amorphous iron-cobalt-boron-carbon (50 at.% Fe, 21 at.% Co, 26 at.% B and 3 at.% C) / ML-DFT (r2SCAN) (remark: a learned potential made the glass; the modulus is about 15% above a fully relaxed glass's) / Young's modulus 196 GPa
amorphous Zn53As29Al18 oxide / ML-r2SCAN+rVV10 (remark: a learned potential made the glass) / Young's modulus 86 GPa
non-crystalline Ti$_{19.8}$La$_{11.4}$Nb$_{3.5}$O$_{65.3}$ / ML-r2SCAN+rVV10 (remark: a learned potential made the glass) / Young's modulus 100 GPa
amorphous zirconium-hafnium-iron-boron (51 at.% Zr, 9 at.% Hf, 6 at.% Fe and 34 at.% B) / ML-DFT (r2SCAN) (remark: a learned potential made the glass; the modulus is about 15% above a fully relaxed glass's) / Young's modulus 122 GPa
non-crystalline germanium-tellurium-selenium (7 at.% Ge, 70 at.% Te and 23 at.% Se) / ML-r2SCAN+rVV10 (remark: a learned potential made the glass) / Young's modulus 18.0 GPa
non-crystalline germanium-tellurium-sulfur (4 at.% Ge, 76 at.% Te and 20 at.% S) / ML-r2SCAN+rVV10 (remark: a learned potential made the glass) / Young's modulus 18.5 GPa
amorphous Hf82Zr9Ti9 oxide / ML-r2SCAN+rVV10 (remark: a learned potential made the glass) / Young's modulus 148 GPa
amorphous Ni67Hf26Si7 / ML-DFT (r2SCAN) (remark: a learned potential made the glass; the modulus is about 15% above a fully relaxed glass's) / Young's modulus 124 GPa
amorphous Sn63Al25Zn12 oxide / ML-r2SCAN+rVV10 (remark: a learned potential made the glass) / Young's modulus 135 GPa
non-crystalline scandium-germanium-selenium (41 at.% Sc, 26 at.% Ge and 33 at.% Se) / ML-r2SCAN+rVV10 (remark: a learned potential made the glass) / Young's modulus 66 GPa
non-crystalline Si$_{17.8}$B$_{15.4}$Na$_{5.4}$O$_{61.4}$ / ML-r2SCAN+rVV10 (remark: a learned potential made the glass) / Young's modulus 42.8 GPa
amorphous Si oxynitride with 21% N / ML-r2SCAN+rVV10 (remark: a learned potential made the glass) / Young's modulus 101 GPa
amorphous Ge25In9B66 / ML-r2SCAN+rVV10 (remark: a learned potential made the glass) / Young's modulus 122 GPa
amorphous Fe51Hf49 oxide / ML-r2SCAN+rVV10 (remark: a learned potential made the glass) / Young's modulus 123 GPa
amorphous aluminum-gold-phosphorus (37 at.% Al, 34 at.% Au and 29 at.% P) / ML-DFT (r2SCAN) (remark: a learned potential made the glass; the modulus is about 15% above a fully relaxed glass's) / Young's modulus 82 GPa
non-crystalline aluminum-carbon-hydrogen (15 at.% Al, 65 at.% C and 20 at.% H, density 2.582 g/cm³) / ML-r2SCAN+rVV10 (remark: a learned potential made the glass) / Young's modulus 291 GPa
non-crystalline gallium-germanium-tellurium (41 at.% Ga, 32 at.% Ge and 27 at.% Te) / ML-r2SCAN+rVV10 (remark: a learned potential made the glass) / Young's modulus 60 GPa
amorphous Fe54Sc32Zr14 oxide / ML-r2SCAN+rVV10 (remark: a learned potential made the glass) / Young's modulus 118 GPa
non-crystalline Ti$_{16}$Ta$_{13.5}$Bi$_{1.9}$O$_{68.6}$ / ML-r2SCAN+rVV10 (remark: a learned potential made the glass) / Young's modulus 100 GPa
non-crystalline SiN$_{0.075}$ (density 1.890 g/cm³) / ML-r2SCAN+rVV10 (remark: a learned potential made the glass) / Young's modulus 85 GPa
amorphous iron-cobalt-yttrium (44 at.% Fe, 41 at.% Co and 15 at.% Y) / ML-DFT (r2SCAN) (remark: a learned potential made the glass; the modulus is about 15% above a fully relaxed glass's) / Young's modulus 108 GPa
non-crystalline tellurium-selenium (42 at.% Te and 58 at.% Se) / ML-r2SCAN+rVV10 (remark: a learned potential made the glass) / Young's modulus 15.9 GPa
non-crystalline Si$_{24.5}$La$_{13.6}$Al$_2$O$_{34.7}$N$_{25.1}$ / ML-r2SCAN+rVV10 (remark: a learned potential made the glass) / Young's modulus 108 GPa
non-crystalline Zr$_{14.4}$Hf$_{13.7}$B$_{6.2}$O$_{65.6}$ / ML-r2SCAN+rVV10 (remark: a learned potential made the glass) / Young's modulus 131 GPa